Estimates for ideal, clean interfaces

Pt2B(0001)/hexagonal BN(0001) interface
functional: ML-r²SCAN+rVV10
remark: this method failed a lab check: work of separation
work of separation: 0.51 J/m²

Cu(110)/NiGe(011) interface
functional: ML-r²SCAN+rVV10
work of separation: 2.83 J/m²